1. I4/mmm Sm2O2Te(102) on P63/mmc MoSe2(0001), fit 2: ML-r2SCAN+rVV10 with HSE06 band edges (remark: 4f levels left out) valence band lineup (Sm2O2Te measured from MoSe2) 0.9 eV
2. Pm-3m KZnF3(100) on P-4m2 AlGaAs2(100) [zincblende (110)]: ML-r2SCAN+rVV10 with HSE06 band edges valence band lineup (KZnF3 measured from AlGaAs2) -3.7 eV
3. SiC (110) (F-43m) on orthorhombic ScAlO3 (001): ML-r2SCAN+rVV10 with HSE06 band edges valence band lineup (SiC measured from ScAlO3) 2.9 eV
4. trigonal Tm2O2S (0001) on tetragonal InGaAs2 (100) [zincblende (110)]: ML-r2SCAN+rVV10 with HSE06 band edges (remark: 4f levels left out) valence band lineup (Tm2O2S measured from InGaAs2) -1.7 eV
5. tetragonal K2HgO2 (110) on cubic BeSe (110): ML-r2SCAN+rVV10 with HSE06 band edges valence band lineup (K2HgO2 measured from BeSe) -1.1 eV
6. rhombohedral Fe2O3 (0001) on cubic GaP (111)B: ML-r2SCAN+rVV10 with HSE06 band edges valence band lineup (Fe2O3 measured from GaP) -1.7 eV
7. monoclinic ZnWO4 (110) on monoclinic La2SiO5 (100): ML-r2SCAN+rVV10 with HSE06 band edges valence band lineup (ZnWO4 measured from La2SiO5) -0.7 eV
8. P-3m1 ZrS2(0001) on P-3m1 Hf2N2S(0001): ML-r2SCAN+rVV10 with HSE06 band edges valence band lineup (ZrS2 measured from Hf2N2S) -1.1 eV
9. tetragonal BaSrTi2O6 (100) [perovskite (110)] on monoclinic AlNbO4 (110): ML-r2SCAN+rVV10 with HSE06 band edges valence band lineup (BaSrTi2O6 measured from AlNbO4) 0.4 eV
10. tetragonal BiOCl (001) on tetragonal PbTiO3 (100): ML-r2SCAN+rVV10 with HSE06 band edges valence band lineup (BiOCl measured from PbTiO3) -2.7 eV
11. trigonal CuScS2 (11-20) on cubic SrO (100): ML-r2SCAN+rVV10 with HSE06 band edges valence band lineup (CuScS2 measured from SrO) 2.0 eV
12. cubic VFeSb (100) on cubic BaZrO3 (100): ML-r2SCAN+rVV10 with HSE06 band edges valence band lineup (VFeSb measured from BaZrO3) 2.5 eV
13. tetragonal Ba2OTe (001) on cubic KZnF3 (110): ML-r2SCAN+rVV10 with HSE06 band edges valence band lineup (Ba2OTe measured from KZnF3) 4.4 eV
14. cubic NbFeSb (110) on cubic CdS (100): ML-r2SCAN+rVV10 with HSE06 band edges valence band lineup (NbFeSb measured from CdS) 1.3 eV
15. P63mc ZnO(11-20) on I4/m CsAgO(100), fit 2: ML-r2SCAN+rVV10 with HSE06 band edges valence band lineup (ZnO measured from CsAgO) -1.1 eV
16. orthorhombic GeSe (100) on orthorhombic Ag2SO4 (001): ML-r2SCAN+rVV10 with HSE06 band edges valence band lineup (GeSe measured from Ag2SO4) 1.4 eV
17. cubic MgAl2O4 (110) on cubic CaTiO3 (100): ML-r2SCAN+rVV10 with HSE06 band edges valence band lineup (MgAl2O4 measured from CaTiO3) -0.8 eV
18. orthorhombic BaTiO3 (010) on rhombohedral Al2O3 (01-12), fit 2: ML-r2SCAN+rVV10 with HSE06 band edges valence band lineup (BaTiO3 measured from Al2O3) -0.1 eV
19. monoclinic NiPS3 (001) on tetragonal BaHBr (101): ML-r2SCAN+rVV10 with HSE06 band edges valence band lineup (NiPS3 measured from BaHBr) -0.7 eV
20. P63/mmc ScAl3C3(0001) on R-3 CaSnO3(0001): ML-r2SCAN+rVV10 with HSE06 band edges valence band lineup (ScAl3C3 measured from CaSnO3) 5.1 eV
21. F-43m ZnSe(110) on Fd-3m La2Hf2O7(110): ML-r2SCAN+rVV10 with HSE06 band edges valence band lineup (ZnSe measured from La2Hf2O7) 2.0 eV
22. cubic La2Hf2O7 (110) on tetragonal HfO2 (100): ML-r2SCAN+rVV10 with HSE06 band edges valence band lineup (La2Hf2O7 measured from HfO2) -0.1 eV
23. trigonal SrGeTeO6 (0001) on rhombohedral GeTe (11-20): ML-r2SCAN+rVV10 with HSE06 band edges valence band lineup (SrGeTeO6 measured from GeTe) -1.4 eV
24. orthorhombic NaAlF4 (010) on tetragonal Na2HgO2 (001): ML-r2SCAN+rVV10 with HSE06 band edges valence band lineup (NaAlF4 measured from Na2HgO2) -5.0 eV
25. orthorhombic P (010) on trigonal BaMg2Bi2 (10-11): ML-r2SCAN+rVV10 with HSE06 band edges valence band lineup (P measured from BaMg2Bi2) -0.6 eV
26. orthorhombic GeS (001) on tetragonal InGaP2 (112) [zincblende (110)]: ML-r2SCAN+rVV10 with HSE06 band edges valence band lineup (GeS measured from InGaP2) 0.1 eV
27. rhombohedral Sb2TeSe2 (0001) on cubic MgS (100): ML-r2SCAN+rVV10 with HSE06 band edges valence band lineup (Sb2TeSe2 measured from MgS) 0.9 eV
28. P42/mnm TiO2(100) on Cmcm CaSO4(100): ML-r2SCAN+rVV10 with HSE06 band edges valence band lineup (TiO2 measured from CaSO4) 0.9 eV
29. cubic La2Zr2O7 (110) on cubic CdS (110): ML-r2SCAN+rVV10 with HSE06 band edges valence band lineup (La2Zr2O7 measured from CdS) -1.0 eV
30. monoclinic ZrS3 (001) on hexagonal In2Se3 (10-10): ML-r2SCAN+rVV10 with HSE06 band edges valence band lineup (ZrS3 measured from In2Se3) -0.7 eV
31. cubic CaO (100) on cubic RbF (100): ML-r2SCAN+rVV10 with HSE06 band edges valence band lineup (CaO measured from RbF) 3.4 eV
32. orthorhombic BaSiO3 (001) on tetragonal MgGeP2 (001): ML-r2SCAN+rVV10 with HSE06 band edges valence band lineup (BaSiO3 measured from MgGeP2) -3.1 eV